These notes report only estimates from a machine-learned model of what the named methods would give, not calculations or measurements. Some random noise has been added.

We report the estimated r2SCAN relaxed work of separation for the interface between Pt(111) and antifluorite-type Li2O(111) containing a sheet density of 9.5e14 B atoms per cm² (remark: not checked against measurements) as 1.81 J/m2.
The segregation energy (dopant energy at the best interface site minus that inside the semiconductor) for a single Na interstitial at the interface of SiGe(001) with an overlayer of CaGe (remark: an idealized interface), according to estimated r2SCAN, is about -0.68 eV.
When a defect pair in SiGe, ordered as zinc blende (the real alloy is random) with Au at a site normally held by Si next to an interstitial Cu atom is treated with estimated HSE06, the neutral-pair binding energy (positive when the pair is more stable than its separate neutral parts) is about 1.02 eV.
The estimated HSE06 data give the pair binding energy (neutral charge states, negative if unbound) for the Ba_Si substitutional defect and a single Mn atom replacing Si in adjacent positions in the Si (Fd-3m) lattice as about 1.8 eV.
The segregation energy per dopant atom that estimated r2SCAN assigns to Al on the Si sublattice at the junction of W5Si3 and Si(111) (remark: an idealized interface) is -1.1 eV.
The estimated r2SCAN+rVV10 prediction for the work of separation of the In(101)-on-N-ended ε-Fe2N-type Ta2N(-12-11) interface carrying 10.8 F atoms per square nanometre (remark: this method has passed no lab check, and failed one on pairs that react) is 0.84 J/m².
For a complex of Y on the Si sublattice and one Sn atom in place of a host Si atom at nearest-neighbour separation in SiGe (F-43m) (remark: all defects neutral), we find the estimated HSE06 defect-pair binding energy to be 0.2 eV.
When SiGe (F-43m) with Be at a site normally held by Ge sitting right next to the Hf_Si substitutional defect is treated with estimated HSE06, the neutral-pair binding energy (positive when the pair is more stable than its separate neutral parts) is about 0.8 eV.
Estimated r2SCAN predicts the relaxed work of separation (impurity left on the energetically preferred surface) for Ag(111) bonded to N-ended Ta2N(-12-11) (ε-Fe2N structure) with Cr at an areal density of 8.8 nm^-2 in between (remark: not checked against measurements) to be 2.4 J/m².
Note that the estimated HSE06 complex binding energy (sum of the two neutral formation energies minus that of the neutral pair) for Cd on a host lattice site as a nearest neighbour of P substituting for Ge in germanium is 1.5 eV.
For the pairing energy (isolated neutral defects minus neutral pair, positive if bound) of a pair of adjacent defects in silicon comprising Ga at a site normally held by Si and substitutional Ba, estimated HSE06 yields about 0.81 eV.
The estimated r2SCAN+rVV10 value of the relaxed separation work for the interface between K(110) and calcium hexaboride-type LaB6(111) containing Zr impurities at 9.4e14 cm⁻² (remark: this method has passed no lab check, and failed one on pairs that react) is 0.7 J/m2.
With estimated r2SCAN, the segregation energy for Ru at an interstitial site at the boundary between Ge(001) and a film of VRh (remark: an idealized interface) is -2.1 eV.
The table lists the estimated r2SCAN relaxed interfacial work of separation for a layer of CuZn(110) on a substrate of Zr-ended 211 MAX-type Zr2SnC(0001) with 5.1e14 atoms/cm² of C sandwiched between them (remark: not checked against measurements) as about 3.29 J/m2.
Based on estimated HSE06, the total binding energy for a dopant-vacancy complex of composition Ge2P2V in Si (Fd-3m) (remark: all defects neutral) is estimated at 4.3 eV.
If estimated r2SCAN is used for Ag(111) on rhenium diboride-type ReB2(11-20) with 0.40 ML of O trapped beneath the film (remark: not checked against measurements), the resulting relaxed work of adhesion is about 1.12 J/m².
In this work, the pair binding energy for bulk hexagonal BN containing a single Ag interstitial and the Sc_i defect as nearest neighbours (remark: all defects neutral) at the estimated HSE06 level is 1.4 eV.
